crystal; space group; case; method; remark; result
amorphous N47Si53 (2.581 g/cc); -; -; ML-r2SCAN+rVV10; a learned potential made the glass; energy of formation -0.76 eV/atom
HoGaO3; P63cm; (11-20) surface; ML-DFT-r2SCAN; 4f levels left out; ionization potential 6.20 eV
Na2O(110) (Fm-3m)/PtAs2(110) (Pa-3); -; -; ML-r2SCAN+rVV10 with HSE06 band edges; -; VBO (Na2O − PtAs2) -2.37 eV
cesium thallium tin selenide (CsTlSnSe3); C2/m; -; ML-DFT-r2SCAN; -; average LTC at 300 K excluding isotope scattering, from r2SCAN Boltzmann transport calculations 0.305 W/m-K
LuBS3; Imma; -; ML-PBE0; -; estimated E_gap 3.24 eV
Na3OCl; Pm-3m; -; ML-DFT-HSE06; -; estimated E_gap 3.54 eV
C3H3CuN2; P21/c; -; ML-r2SCAN+rVV10; -; B0 20.9 GPa
Pt(111) (Fm-3m)/NaYS2(0001) (R-3m); -; -; ML-r2SCAN+rVV10; this method failed a lab check; work of separation W_sep 0.60 J/m^2
Ca2GeSiN4; I-4; substitutional Mn on the Ca site; ML-r2SCAN with HSE06 band edges; further charges may be stable; (+1/0) defect level above the top of the valence band 1.26 eV
N dissolved in Pt at 400 K; -; -; ML-DFT-r2SCAN; -; grain boundary segregation free energy -0.45 eV
Pb5Si2Ti3O15; Pmm2; -; ML-r2SCANh; -; ion-clamped dielectric constant 4.93
CuGa3P2Se2; P-4m2; neutral Se vacancy, Se-rich; ML-DFT-r2SCAN; -; defect formation enthalpy ΔHf 2.91 eV
Fe6CuAl5; Cmmm; -; ML-DFT-r2SCAN; -; estimated E_gap 0.00 eV
B4H6O2Br2; Pc; -; ML-r2SCAN+rVV10; -; hole mass 3.8 m_0
TiPt3/4H-SiC(000-1) interface; -; -; ML-DFT-r2SCAN; -; interface energy per unit area 0.95 J/m^2
ScZrFe2; Fm-3m; (311) surface; an ML model of the study of adsorption in HSE06+D4 (starting from r2SCAN's structures); -; adsorption energy E_ads of CO calculated using HSE06 with the D4 dispersion correction -3.22 eV
CsK2AgBaMg3F12; Cmcm; -; ML-r2SCAN+rVV10; -; shear modulus 35.2 GPa
YI3 homobilayer; -; -; ML-r2SCAN+rVV10; this method failed a lab check; ideal work of separation 0.171 J/m^2
indium telluride (InTe2); Pnnm; (110)-oriented surface; ML-DFT-r2SCAN; -; vacuum work function 5.02 eV
Ba2MgC6O6N6; R-3; substitutional S on the N site; ML-r2SCAN with HSE06 band edges; further charges may be stable; (+1/0) defect level above the top of the valence band 4.02 eV
Cs3AgTe2; R-3c; -; ML-r2SCAN+rVV10; -; B0 12.5 GPa
calcium titanium tantalum nitride (Ca2TiTaN4); P2/m; (001)-oriented surface; ML-DFT-r2SCAN; -; surface formation energy 1.35 J/m^2
RbMg4Sb2As; P4/mmm; -; ML-r2SCAN+rVV10; -; hole mass 0.69 m_0
Hf6Mn9Ge3Pb2N15 (100) surface; Pnn2; -; ML-DFT-r2SCAN; -; ionization potential 3.90 eV
TiAl3(001) (I4/mmm) contact on SnO2(100) (P42/mnm); -; -; ML-r2SCAN+rVV10 with HSE06 band edges; this method failed a lab check; φBn -0.56 eV
K3Zn2Si3AuO12; C2/m; -; ML-DFT-r2SCAN; -; average electron effective mass 8.2 m_0
amorphous SiO2/HfO2 with an oxide layer of 75% Pm and 25% Lu; -; -; ML-DFT-r2SCAN; "a learned potential made the glass; this method failed a lab check; the HfO2 is largely crystalline"; Vth change -0.476 V
In0.125Al0.125Ga0.75As–In0.1875Al0.0625Ga0.75As0.25P0.75 heterointerface, (001) orientation, at the in-plane lattice constant of In0.75Al0.25P; -; -; ML-HSE06 + SOC; this method failed a lab check; VBO (In0.125Al0.125Ga0.75As − In0.1875Al0.0625Ga0.75As0.25P0.75) 0.16 eV
CdSb4Te7; P-3m1; -; ML-r2SCAN+D4; -; B0 30.5 GPa
β-Al0.75Ga1.25O3–β-Al1.5In0.5O3 heterointerface, (001) orientation, at the in-plane lattice constant of β-Ga2O3; -; -; an ML model of a dielectric-dependent hybrid + SOC; this method failed a lab check; VBO (β-Al0.75Ga1.25O3 − β-Al1.5In0.5O3) 0.21 eV
Na2Sr(O2)2; I-42d; missing Na atom; ML-DFT-HSE06; further charges may be stable; (0/-1) defect level above the top of the valence band 0.98 eV
ZnSe–ZnSe0.8125Te0.1875 heterointerface, (001) orientation, at the in-plane lattice constant of In0.375Al0.625As; -; -; ML-HSE06 + SOC; this method failed a lab check; CBO (ZnSe0.8125Te0.1875 − ZnSe) 0.06 eV